Properties predicted by machine learning for known or invented materials (not first-principles results).

Calculations on rhombohedral W10Ti3Hf2C10 in #166 with ML-r²SCAN yield a shear modulus G of 187 GPa.